Estimated by a model fitted to DFT

m-HfO2, complex of a Li interstitial and an O atom at an interstitial site | ML-HSE06 | binding energy in the neutral charge state 3.19 eV
3C-SiC, Ca substituting C and migrating via a C vacancy in the -4 charge state | ML-predicted r2SCAN | hopping barrier for long-range diffusion 4.28 eV
α-quartz SiO2, one Fe atom in an interstitial position in the first coordination shell of Te on the O sublattice | ML-predicted HSE06 | neutral binding energy 0.76 eV
hexagonal BN, Al on B's site next to P on B's site | estimated HSE06 (remark: shallow levels aren't counted) | thermodynamic 0/-1 level above the valence band 4.85 eV
θ-Al2O3 (space group C2/m), single Al vacancy next to the C_O substitutional defect | ML-predicted HSE06 (remark: shallow levels aren't counted) | (+1/0) level measured from the valence band maximum 2.68 eV
monoclinic ZrO2, nearest-neighbor pair of Ti in place of one Zr atom and S in place of one O atom | ML-HSE06 (remark: shallow levels aren't counted) | -1/-2 thermodynamic level (from VBM) 5.08 eV
wurtzite AlN, Cl occupying one N site with Sn occupying one Al site as its nearest neighbour | estimated HSE06 | binding energy (positive if they attract) (Cl_N(+1) + Sn_Al(-1) → Cl_N–Sn_Al(0)) 1.79 eV
SnO2 (space group P42/mnm), -1 state of Br(i), rutile | ML-predicted r2SCAN | migration barrier 0.49 eV
bixbyite In2O3 (space group Ia-3), F_i-Mn_i pair | ML-predicted HSE06 | binding energy for E_F pinned at the host's own trapped hole's level 0.34 eV
silicon, Mg_Si-N_i pair | surrogate HSE06 | binding energy at E_F = mid-gap 1.78 eV
zinc-blende ZnS, Mg_Zn substitution next to interstitial hydrogen | ML-HSE06 (remark: shallow levels aren't counted) | E(+1/-1) − E_VBM 2.16 eV
monoclinic Ga2O3, In on Ga's site next to Se on O's site | ML-estimated HSE06 | binding energy (positive if they attract) (In_Ga(0) + Se_O(+2) → In_Ga–Se_O(+2)) -0.08 eV
2H-WS2, nearest-neighbor pair of a Nb atom occupying a W site and a La_W substitution | ML-estimated HSE06 (remark: shallow levels aren't counted) | -1/-2 level relative to the VBM 0.89 eV
litharge-type SnO, substitutional Sc on the Sn sublattice paired with an extra, interstitial N atom | ML-HSE06 | binding energy associated with Sc_Sn(-1) + N_i(+1) → Sc_Sn–N_i(0) 0.84 eV
zinc-blende GaAs (space group F-43m), magnesium at a gallium site beside a F_As substitution | estimated HSE06 (remark: shallow levels aren't counted) | ε(0/-1) referenced to the valence band edge 0.96 eV
C (space group Fd-3m), Ni_C substitutional defect immediately neighbouring Pd on the C sublattice | ML-HSE06 (remark: shallow levels aren't counted) | -1/-2 level relative to the VBM 4.05 eV